Surrogate-model predictions for possibly hypothetical materials (not first-principles results).

| crystal | space group | system | functional | remark | result |
|---|---|---|---|---|---|
| glassy Si₂₉.₉Mg₉.₄O₄₃.₇N₁₇ | - | - | ML-r2SCAN+rVV10 | a learned potential made the glass | density 2.70 g/cm³ |
| triclinic In₉PaTh₂Se₂₁ | No. 2 | (101̄) facet | ML-r2SCAN+rVV10 | - | ionization potential 5.54 eV |
| monoclinic NiS₂O₇ | No. 4 | (100) facet | ML-r2SCAN+U+rVV10 | - | ionization potential 8.87 eV |
| glassy tin zinc indium bismuth oxide (Sn₀.₄₅Zn₀.₂₄In₀.₂Bi₀.₁₁O₁.₆₀₅) | - | - | ML-r2SCAN+rVV10 | a learned potential made the glass | density 6.75 g/cm³ |
| tetragonal IrBi₂O₆ | No. 136 | - | ML-r²SCAN | without LO-TO splitting | top optical phonon 646 cm⁻¹ |
| hexagonal Rh₂Y | No. 191 | (112̄2) facet | ML-r²SCAN | - | surface energy 1.72 J/m² |
| KPrTe₂(101̄4) [R3̄m]/Y₂O₃(110) [Ia3̄] | - | - | ML-r2SCAN+rVV10 | this method failed a lab check | work of separation 0.81 J/m² |
| largely disordered PbTa on amorphous ZrO2 | - | - | ML-r²SCAN | a learned potential made the glass; this method failed a lab check | effective work function 3.93 eV |
| Hf(0001) [P6₃/mmc]/RbLuSe₂(0001) [R3̄m] interface, lattice match 2 | - | - | ML-r2SCAN+rVV10 with HSE06 band edges | this method failed a lab check | electron barrier 2.73 eV |
| tetragonal SnMg₃Li₂P₄ | No. 121 | - | ML-r²SCAN | - | estimated band gap 1.73 eV |
| glassy silicon aluminum boron oxide (Si₀.₅₅Al₀.₃₁B₀.₁₄O₁.₇₇₅) | - | - | ML-r2SCAN+rVV10 | a learned potential made the glass | Young's modulus 70 GPa |
| monoclinic AlAu₂La₂ | No. 12 | - | ML-r²SCAN | - | resistivity at 300 K 126 μΩ cm |
| orthorhombic CuNiC₄Fe₄ | No. 63 | (111) facet | an ML model of the study of adsorption in HSE06 (starting from r2SCAN+rVV10's structures) | - | adsorption energy of CO by HSE06 -1.50 eV |
| amorphous As15Sb39Te46 | - | - | ML-r2SCAN with HSE06's shift | a learned potential made the glass; this method failed a lab check | estimated Tauc gap 0.53 eV |
| rhombohedral Au₆CaGe₃ | No. 146 | - | ML-r²SCAN | - | plasma frequency 3.62 eV |
| Pt(110) [Fm3̄m]/PdTiO₃(110) [Pm3̄m] interface, lattice match 4 | - | - | ML-r2SCAN+rVV10 with HSE06 band edges | this method failed a lab check | electron barrier 0.63 eV |
| two-layer NiTe | - | - | ML-r2SCAN+rVV10 | this method failed a lab check | work of separation 0.607 J/m² |
| ZrB2 on GaN(0001) | - | - | ML-r²SCAN | - | interface energy 0.37 J/m² |
| rhombohedral Li₆PoO₆ | No. 166 | - | ML-HSE | - | estimated band gap 3.13 eV |
| orthorhombic CuYCaTeSe₂ | No. 63 | substitutional Zr impurity at the Y site (Zr_{Y}) | ML-HSE | further charges may be stable | transition level above valence band (0/-1) 1.53 eV |
| crystalline Zr₃RhN₄–ZrO₂ interface | - | - | ML-r²SCAN | a learned potential made the glass | unrelaxed work of separation 2.70 J/m² |
| orthorhombic Zn₂Ir₅Si | No. 55 | - | ML-r²SCAN | - | plasma frequency 3.18 eV |
| tetragonal Mg₂YLa₉ | No. 123 | (102) facet | ML-r²SCAN | - | work function 3.04 eV |
| glassy Ge-Te-Ag-S (23 at.% Te, 13 at.% Ag and 7 at.% S, balance Ge) | - | - | ML-r²SCAN | a learned potential made the glass | static dielectric constant 29.1 |
| largely disordered Lu–Al₂O₃ interface | - | - | ML-r²SCAN | a learned potential made the glass; this method failed a lab check | effective work function 3.31 eV |
| orthorhombic Zn₃Hf | No. 63 | Hf/Zn site exchange, charge: 0 | ML-r²SCAN | - | energy to exchange two nearby atoms 1.78 eV |
| hexagonal lanthanum (La) | No. 194 | Al as a dilute alloying solute | ML-r²SCAN | - | heat of solution from its element -0.65 eV |
| tetragonal strontium thioaluminate (SrAl₂S₄) | No. 82 | interstitial Al (Alᵢ), at the chemical potential limit most favorable to the defect | ML-r2SCAN+rVV10 with HSE06 band edges | further charges may be stable | formation energy with Fermi level in mid gap 1.67 eV |
| trigonal Ag₃NiZn₅Hf₃ | No. 156 | - | ML-r²SCAN | - | resistivity at 300 K 53 μΩ cm |
| BaCaNCl | R3m | (0001) surface | ML-r²SCAN | - | surface energy 0.53 J/m² |
| Ba2SrAs4 | Fdd2 | Po on As's site | ML-DD-RSH-CAM | further charges may be stable | transition level above valence band (0/-1) 0.90 eV |
| monoclinic Ga₂ZnTe₂Se₂ | No. 5 | - | ML-r2SCAN and r2SCAN+rVV10 | - | static permittivity 10.8 |